formula; symmetry; case; method; remark; result
Zn2CdSe3 (zinc cadmium selenide); Cc, no. 9; Sm incorporated on the Cd sublattice (SmCd), optimal growth conditions for forming the defect; ML-r2SCAN+rVV10 with HSE06 band edges; further charges may be stable; defect formation energy at mid-gap 1.10 eV
B4V2F; R-3m, no. 166; (0001) slab; ML-RPBE; -; adsorption energy of atomic hydrogen at the GGA-RPBE level -0.16 eV